Predictions of a model fitted to DFT for real and hypothetical materials (not simulated directly)

We ran ML-r²SCAN+rVV10 on Ag2SnSe3 in Cc and found that its m_h* is 0.74 mₑ.